Surrogate-model predictions

Task: estimate the surrogate HSE06 result for P occupying one As site immediately neighbouring the H interstitial in zinc-blende GaAs in F-43m (remark: shallow levels aren't counted).
Answer: ε(+1/-1) measured down from the conduction band edge 0.42 eV

Q: What does estimated HSE give for a Cd-on-Al substitution neighboring a vanadium interstitial defect in wurtzite aluminum nitride (remark: shallow levels aren't counted)?
A: The (-/0) thermodynamic transition level above the valence band edge is 4.74 eV.

Q: What does ML-predicted HSE06 give for C substituting for Ge in the first coordination shell of a single Hf atom replacing Ge in Ge-I?
A: The binding energy (positive if they attract) (Fermi level at mid-gap) is 0.63 eV.

Task: estimate the estimated HSE06 result for Ag on Hf's site next to Te on O's site in HfSiO4 in I41/amd.
Answer: pair binding energy (Ag_Hf(-2) + Te_O(0) → Ag_Hf–Te_O(-2)) 2.12 eV

Task: estimate the estimated HSE06 result for the nearest-neighbour pair of Na substituting for Mo and the Sc-on-Mo substitution in bulk 2H-MoS2.
Answer: complex binding energy for total charge -3 0.05 eV

Q: What does ML-estimated HSE06 give for a gallium vacancy beside yttrium in place of one gallium atom in β-Ga2O3 (remark: shallow levels aren't counted)?
A: The E(-1/-2) − E_VBM is 2.05 eV.

Task: estimate the ML-predicted HSE06 result for one Sb atom in place of a host Zr atom with one Sc atom in place of a host Zr atom as its nearest neighbour in monoclinic ZrO2.
Answer: binding energy at E_F = mid-gap 0.28 eV

Q: What does ML-HSE06 give for the Li_Al-V_Al pair in α-Al2O3?
A: The energy released by the reaction Li_Al(+1) + v_Al(+1) → Li_Al–v_Al(+2) is 1.08 eV.

Task: estimate the ML-predicted HSE06 result for the Co_i defect directly beside the Lu-on-Ti substitution in rutile TiO2 in P42/mnm.
Answer: binding energy (positive if they attract) (Fermi level at the host's own trapped hole's level) 0.16 eV

Task: estimate the ML-predicted HSE06 result for the Cd interstitial in the +2 charge state in MgO (rock-salt).
Answer: energy barrier for diffusion (excluding formation) 1.01 eV

Q: What does surrogate HSE06 give for a nearest-neighbor pair of a Mn_i interstitial and substitutional strontium on the hafnium sublattice in monoclinic HfO2?
A: The binding energy associated with Sr_Hf(-1) + Mn_i(+4) → Sr_Hf–Mn_i(+3) is 2.36 eV.

Task: estimate the surrogate HSE06 result for Co at an interstitial site immediately neighbouring Mg occupying one Ga site in wurtzite GaN in P63mc.
Answer: binding energy for Mg_Ga(-1) + Co_i(+1) → Mg_Ga–Co_i(0) 0.77 eV